Q: What does ML-r²SCAN, against HSE06's band edges give for an As-on-Se substitution (As_Se) in SiSe2 in I-42d, No. 122?
A: The defect's deepest level, from the nearer band edge is 1.46 eV.

Q: What does ML-r²SCAN give for the neutral O vacancy (V_O) in LaNbO4 in P2/c, No. 13 (O-rich)?
A: The unrelaxed formation energy is 6.2 eV.

Q: What does ML-r²SCAN+U give for Ni2GePo2O8 in C2/m, No. 12?
A: The lead of parallel spins over the best other order is -8 meV per magnetic atom.

Q: What does ML-r²SCAN give for Se(BF4)F in P4/n, No. 85?
A: The volume is 14.0 Å³ per atom.

Q: What does ML-r²SCAN give for HfTi5Fe6 in Cmmm, No. 65?
A: The rms Fermi velocity is 5.80 ×10⁵ m/s.

Q: What does ML-r²SCAN+rVV10 give for SiF4 in I4/mmm, No. 139?
A: The isochoric specific heat at 298 K is 0.843 J/(g K).

Q: What does ML-r²SCAN+U+rVV10 shifted to the HSE06 gap give for OsCl3 in P31, No. 144?
A: The onset of direct absorption at 1 per μm is 1.45 eV.

Q: What does ML-r²SCAN give for NbMnRu2 in P6/mmm, No. 191?
A: The spin polarisation at Fermi level is 16 %.